Estimates, from a fitted model

TcAs3S8; ML-estimated volume per atom; 22 Å³/atom
SmTiNi; ML-estimated volume per atom; 19.6 Å³/atom
AgH4C6SBr3O3; ML-estimated volume per atom; 15.3 Å³/atom
Na2Ca2Al2AsO4F9; ML-estimated volume per atom; 12.7 Å³/atom
P2S2CCl2O2; ML-estimated volume per atom; 23 Å³/atom
DyH5PCO7; ML-estimated volume per atom; 10.4 Å³/atom
Ag3Nb5O14; ML-estimated volume per atom; 12.2 Å³/atom
K2HgS4N4; ML-estimated volume per atom; 22 Å³/atom
Ho5TlSe8; ML-estimated volume per atom; 26 Å³/atom
Sr3BN3; ML-estimated volume per atom; 17.9 Å³/atom